Surrogate-model predictions

Q: What does ML-estimated hybrid DFT (HSE06) give for a defect pair of a H interstitial defect and an As substitutional on O in o-HfO2 (Pca21)?
A: The pair binding energy ((As_O-H_i)^× formed from As_O′ + H_i^•, isolated defects minus complex) is 0.76 eV.